Machine-learning estimates for real and hypothetical materials (not calculations).

[ML-r2SCAN+rVV10 with HSE06 band edges] nickel(111)–1L-MoSSe (S side down) interface (remark: this method failed a lab check): electron barrier = 0.7 eV
[ML-r2SCAN+rVV10 with HSE06 band edges] PdBi₂–1L-PtTe₂ interface (remark: this method failed a lab check): electron barrier = 0.5 eV
[ML-r2SCAN+rVV10 with HSE06 band edges] monolayer Bi2Se3 on AuIn2(111) (remark: this method failed a lab check): electron barrier = -0.9 eV
[ML-r2SCAN+rVV10 with HSE06 band edges] tantalum carbide (100)–1L-arsenene interface (remark: this method failed a lab check): electron barrier = 0.3 eV
[ML-r2SCAN+rVV10 with HSE06 band edges] titanium carbide (100)–1L-GaSe interface (remark: this method failed a lab check): electron barrier = 1.0 eV
[ML-r2SCAN+rVV10 with HSE06 band edges] indium(101)–1L-PtSe₂ interface (remark: this method failed a lab check): electron barrier = 0.6 eV
[ML-r2SCAN+rVV10 with HSE06 band edges] monolayer SnO on Au(110) (remark: this method failed a lab check): electron barrier = 1.6 eV
[ML-r2SCAN+rVV10 with HSE06 band edges] Nb₂CS₂–1L-h-BN interface (remark: this method failed a lab check): electron barrier = 4.0 eV
[ML-r2SCAN+rVV10 with HSE06 band edges] platinum ditelluride–1L-BiOBr interface (remark: this method failed a lab check): electron barrier = -0.3 eV
[ML-r2SCAN+rVV10 with HSE06 band edges] niobium disulfide–1L-MoSe₂ interface (remark: this method failed a lab check): electron barrier = 1.8 eV
[ML-r2SCAN+rVV10 with HSE06 band edges] ruthenium(112̄0)–1L-GeS interface (remark: this method failed a lab check): electron barrier = 0.9 eV
[ML-r2SCAN+rVV10 with HSE06 band edges] Pt₃Sn(111)–1L-GeSe interface (remark: this method failed a lab check): electron barrier = 1.1 eV
[ML-r2SCAN+rVV10 with HSE06 band edges] rhenium(101̄0)–1L-InSe interface (remark: this method failed a lab check): electron barrier = 1.0 eV
[ML-r2SCAN+rVV10 with HSE06 band edges] arsenic(0001)–1L-GaS interface (remark: this method failed a lab check): electron barrier = 0.8 eV
[ML-r2SCAN+rVV10 with HSE06 band edges] vanadium(110)–1L-GaS interface (remark: this method failed a lab check): electron barrier = 1.5 eV
[ML-r2SCAN+rVV10 with HSE06 band edges] tantalum nitride (110)–1L-GaTe interface (remark: this method failed a lab check): electron barrier = 0.7 eV